Calculated results with some random noise added

formula; system; theory; remark; pair binding energy (La_Hf(+1) + Ta_Hf(+1) → La_Hf–Ta_Hf(+2)) [eV]
polar orthorhombic HfO2; complex of substitutional La on the Hf sublattice and Ta at a Hf site; approximate HSE06; "the host may rearrange around La_Hf–Ta_Hf(+2); the host may rearrange around La_Hf(+1)"; 0.12